Estimated by a model fitted to DFT

Within estimated DFT-HSE06, the Ge–Sr complex (Ge(Ga)–Sr(Ga)) in β-gallium oxide (space group C2/m, no. 12) is found to have a binding energy of the complex (neutral defects, positive = bound) of 3.79 eV.
The Mg–vacancy complex (Mg(Zr)–V(Zr)) in monoclinic zirconia (space group P21/c, no. 14) was studied in ML-predicted DFT-HSE06, where its binding energy of the complex (n-type limit, E_F = E_c, positive = bound) equals -1.08 eV.
Within ML-predicted DFT-HSE06, the As–Br complex (As(Si)–Br(O)) in alpha-quartz silica is found to have a binding energy of the complex (As(Si)⁻ + Br(O)⁺ → (As(Si)–Br(O))⁰, positive = bound) of 2.91 eV.
Within estimated DFT-HSE06, Ti on Zr's site next to Y on Zr's site in HfZrO4 (space group Pc) (an ordered alloy) is found to have a binding energy of the complex (Ti(Zr)⁺ + Y(Zr)⁰ → (Ti(Zr)–Y(Zr))⁺, positive = bound) of 0.32 eV.
Interstitial Cu next to interstitial Li in diamond-cubic Ge (space group Fd-3m) was studied in surrogate DFT-HSE06, where its binding energy of the complex (neutral defects, positive = bound) equals 0.08 eV.
Within estimated DFT-HSE06, the Cd–Ni complex (Cd(Al)–Ni(i)) in theta-alumina is found to have a binding energy of the complex (Cd(Al)⁻ + Ni(i)²⁺ → (Cd(Al)–Ni(i))⁺, positive = bound) of 1.48 eV.
The La–Te complex (La(Zn)–Te(O)) in wurtzite zinc oxide was studied in ML-predicted DFT-HSE06, where its binding energy of the complex (La(Zn)⁺ + Te(O)⁰ → (La(Zn)–Te(O))⁺, positive = bound) equals 0.08 eV.
Within ML-DFT-HSE06, Mg on Ca's site next to interstitial Cu in CaF2 (space group Fm-3m) is found to have a binding energy of the complex (Mg(Ca)⁰ + Cu(i)⁻ → (Mg(Ca)–Cu(i))⁻, positive = bound) of 0.62 eV.
Within ML-predicted DFT-HSE06, Ti on Al's site next to interstitial Cl in rhombohedral LaAlO3 (space group R-3c) is found to have a binding energy of the complex (neutral defects, positive = bound) of 1.43 eV.
Within ML-estimated DFT-HSE06, the N–Cl complex (N(B)–Cl(i)) in h-boron nitride (space group P63/mmc, no. 194) is found to have a binding energy of the complex (neutral defects, positive = bound) of 3 eV.
Within ML-DFT-HSE06, the As–Ca complex (As(O)–Ca(Hf)) in monoclinic hafnium oxide is found to have a binding energy of the complex (Fermi level at the host's own trapped hole's level, positive = bound) of 1.42 eV.
Within estimated DFT-HSE06, the Sc–Ni complex (Sc(Ga)–Ni(i)) in α-gallium nitride is found to have a binding energy of the complex (neutral defects, positive = bound) of 0.27 eV.
Within ML-predicted DFT-HSE06, the Al–K complex (Al(N)–K(i)) in wurtzite aluminum nitride is found to have a binding energy of the complex (Al(N)²⁻ + K(i)⁺ → (Al(N)–K(i))⁻, positive = bound) of 1.82 eV.
Within ML-DFT-HSE06, the K–Zn complex (K(Ga)–Zn(Ga)) in zinc-blende gallium antimonide is found to have a binding energy of the complex (K(Ga)⁰ + Zn(Ga)⁻ + h⁺ → (K(Ga)–Zn(Ga))⁰, positive = bound) of 0.28 eV.
The Sc–Zr complex (Sc(Ga)–Zr(Ga)) in zinc-blende gallium phosphide was studied in ML-DFT-HSE06, where its binding energy of the complex (Sc(Ga)⁰ + Zr(Ga)⁻ → (Sc(Ga)–Zr(Ga))⁻, positive = bound) equals 0.12 eV.
The Ba–Hf complex (Ba(In)–Hf(In)) in IGZO (space group P2/m, no. 10) (long-range-ordered alloy) was studied in ML-estimated DFT-HSE06, where its binding energy of the complex (neutral defects, positive = bound) equals 2.74 eV.
Within ML-predicted DFT-HSE06, the Re–C complex (Re(Si)–C(i)) in diamond cubic silicon is found to have a binding energy of the complex (neutral defects, positive = bound) of 1.87 eV.
Within ML-DFT-HSE06, the Ag–N complex (Ag(Si)–N(C)) in 3C-silicon carbide is found to have a binding energy of the complex (neutral defects, positive = bound) of 2.93 eV.
Within surrogate DFT-HSE06, the Be–Mn complex (Be(In)–Mn(i)) in zinc-blende indium phosphide (space group F-43m, no. 216) is found to have a binding energy of the complex (Be(In)⁻ + Mn(i)⁺ → (Be(In)–Mn(i))⁰, positive = bound) of 0.73 eV.
Within ML-predicted DFT-HSE06, Li on In's site next to W on In's site in bixbyite In2O3 (space group Ia-3) is found to have a binding energy of the complex (Li(In)⁻ + W(In)³⁺ → (Li(In)–W(In))²⁺, positive = bound) of 1.69 eV.
Within ML-DFT-HSE06, Ge on Zr's site next to interstitial Li in ZrSiO4 (space group I41/amd) is found to have a binding energy of the complex (p-type limit, E_F = E_v, positive = bound) of 0.04 eV.
Within ML-predicted DFT-HSE06, Fe on Ge's site next to N on O's site in rutile GeO2 (space group P42/mnm) is found to have a binding energy of the complex (Fe(Ge)⁺ + N(O)⁰ → (Fe(Ge)–N(O))⁺, positive = bound) of 0.57 eV.
The Be–Ta complex (Be(Mo)–Ta(Mo)) in 2H-molybdenum disulfide was studied in ML-predicted DFT-HSE06, where its binding energy of the complex (Be(Mo)²⁻ + Ta(Mo)⁻ → (Be(Mo)–Ta(Mo))³⁻, positive = bound) equals -0.85 eV.
The Nb–Ti complex (Nb(Hf)–Ti(Hf)) in hafnon (hafnium silicate) was studied in ML-predicted DFT-HSE06, where its binding energy of the complex (p-type limit, E_F = E_v, positive = bound) equals -0.12 eV.